Output of a DFT surrogate for possibly hypothetical materials.

When arsenene monolayer supported on TiC(100) is calculated with ML-r²SCAN+rVV10 with HSE06 band edges (remark: this method failed a lab check), the n-type Schottky barrier height is 0.71 eV.
We ran ML-r²SCAN+rVV10 with HSE06 band edges on MoSe2 monolayer supported on Td-WTe2 (remark: this method failed a lab check) and found that its n-type Schottky barrier height is 0.84 eV.
When ZrS2 monolayer supported on TiN(100) is calculated with ML-r²SCAN+rVV10 with HSE06 band edges (remark: this method failed a lab check), the n-type Schottky barrier height is 0.28 eV.
We ran ML-r²SCAN+rVV10 with HSE06 band edges on monolayer PtS2 on Ca2N (remark: this method failed a lab check) and found that its n-type Schottky barrier height is 0.90 eV.
When phosphorene monolayer supported on Pd(111) is calculated with ML-r²SCAN+rVV10 with HSE06 band edges (remark: this method failed a lab check), the n-type Schottky barrier height is 0.50 eV.
When monolayer SnO on Rh(111) is calculated with ML-r²SCAN+rVV10 with HSE06 band edges (remark: this method failed a lab check), the n-type Schottky barrier height is 1.81 eV.
We ran ML-r²SCAN+rVV10 with HSE06 band edges on monolayer arsenene on Pb(110) (remark: this method failed a lab check) and found that its n-type Schottky barrier height is 0.57 eV.
We ran ML-r²SCAN+rVV10 with HSE06 band edges on MoS2 monolayer supported on Pd(100) (remark: this method failed a lab check) and found that its n-type Schottky barrier height is 0.94 eV.
When monolayer GaTe on Tl(0001) is calculated with ML-r²SCAN+rVV10 with HSE06 band edges (remark: this method failed a lab check), the n-type Schottky barrier height is 0.34 eV.
When MoSi2N4 monolayer supported on Ta(110) is calculated with ML-r²SCAN+rVV10 with HSE06 band edges (remark: this method failed a lab check), the n-type Schottky barrier height is 0.61 eV.
We ran ML-r²SCAN+rVV10 with HSE06 band edges on α-In2Se3 monolayer (octahedral In down) supported on VN(100) (remark: this method failed a lab check) and found that its n-type Schottky barrier height is -0.50 eV.
We ran ML-r²SCAN+rVV10 with HSE06 band edges on monolayer GeS on CoSi2(110) (remark: this method failed a lab check) and found that its n-type Schottky barrier height is 1.23 eV.
When MoSSe monolayer (Se side down) supported on VSe2 is calculated with ML-r²SCAN+rVV10 with HSE06 band edges (remark: this method failed a lab check), the n-type Schottky barrier height is 1.45 eV.
We ran ML-r²SCAN+rVV10 with HSE06 band edges on PbI2 monolayer supported on Sb(0001) (remark: this method failed a lab check) and found that its n-type Schottky barrier height is 0.06 eV.
When PtS2 monolayer supported on Mg(0001) is calculated with ML-r²SCAN+rVV10 with HSE06 band edges (remark: this method failed a lab check), the n-type Schottky barrier height is 1.24 eV.
When monolayer MoSe2 on VTe2 is calculated with ML-r²SCAN+rVV10 with HSE06 band edges (remark: this method failed a lab check), the n-type Schottky barrier height is 1.03 eV.
When Bi2Te3 monolayer supported on TiS2 is calculated with ML-r²SCAN+rVV10 with HSE06 band edges (remark: this method failed a lab check), the n-type Schottky barrier height is 0.45 eV.
When Sb2Te3 monolayer supported on RuAl(110) is calculated with ML-r²SCAN+rVV10 with HSE06 band edges (remark: this method failed a lab check), the n-type Schottky barrier height is -0.14 eV.
We ran ML-r²SCAN+rVV10 with HSE06 band edges on HfSe2 monolayer supported on Ti3C2Cl2 (remark: this method failed a lab check) and found that its n-type Schottky barrier height is 0.23 eV.
We ran ML-r²SCAN+rVV10 with HSE06 band edges on monolayer Sb2Te3 on NiAl(110) (remark: this method failed a lab check) and found that its n-type Schottky barrier height is -0.26 eV.
We ran ML-r²SCAN+rVV10 with HSE06 band edges on α-In2Se3 monolayer (tetrahedral In down) supported on Au(110) (remark: this method failed a lab check) and found that its n-type Schottky barrier height is 0.31 eV.
We ran ML-r²SCAN+rVV10 with HSE06 band edges on Bi2Te3 monolayer supported on CoSi2(110) (remark: this method failed a lab check) and found that its n-type Schottky barrier height is -0.61 eV.
When monolayer HfS2 on Ag(110) is calculated with ML-r²SCAN+rVV10 with HSE06 band edges (remark: this method failed a lab check), the n-type Schottky barrier height is 0.23 eV.
When WSi2N4 monolayer supported on NbC(100) is calculated with ML-r²SCAN+rVV10 with HSE06 band edges (remark: this method failed a lab check), the n-type Schottky barrier height is 0.48 eV.
When α-In2Se3 monolayer (octahedral In down) supported on Cu(111) is calculated with ML-r²SCAN+rVV10 with HSE06 band edges (remark: this method failed a lab check), the n-type Schottky barrier height is -0.49 eV.
We ran ML-r²SCAN+rVV10 with HSE06 band edges on monolayer WSSe (S side down) on Zn(10-10) (remark: this method failed a lab check) and found that its n-type Schottky barrier height is 0.50 eV.
We ran ML-r²SCAN+rVV10 with HSE06 band edges on WSSe monolayer (S side down) supported on Mg(0001) (remark: this method failed a lab check) and found that its n-type Schottky barrier height is 0.34 eV.
When monolayer PtSe2 on Zn(0001) is calculated with ML-r²SCAN+rVV10 with HSE06 band edges (remark: this method failed a lab check), the n-type Schottky barrier height is 0.61 eV.
We ran ML-r²SCAN+rVV10 with HSE06 band edges on MoSSe monolayer (S side down) supported on HfSiS (remark: this method failed a lab check) and found that its n-type Schottky barrier height is 0.48 eV.
We ran ML-r²SCAN+rVV10 with HSE06 band edges on HfS2 monolayer supported on Mg(0001) (remark: this method failed a lab check) and found that its n-type Schottky barrier height is 0.26 eV.
When monolayer BiOI on Ag(100) is calculated with ML-r²SCAN+rVV10 with HSE06 band edges (remark: this method failed a lab check), the n-type Schottky barrier height is -0.57 eV.
When monolayer PbI2 on Ca2N is calculated with ML-r²SCAN+rVV10 with HSE06 band edges (remark: this method failed a lab check), the n-type Schottky barrier height is 0.85 eV.